ML estimates for real and hypothetical materials (not simulated directly).

Compound; Symmetry; System; Method; Result
MgSn2TeO6; C2/c; Mg migration by the vacancy mechanism, charge: 2, path: the easiest; ML-r²SCAN on a learned potential's paths; diffusion energy barrier 2.2 eV
Ga2Fe3Sn5F25; P1; at 300 K; ML-r²SCAN+U; lattice thermal conductivity κl in the absence of isotopic disorder 0.8 W/m·K